Estimated by a model fitted to DFT

* Pmn21 Ag3PS4(100) on P42/mnm MgSb2O6(001): ML-predicted r²SCAN+rVV10 separation work 0.76 J m-2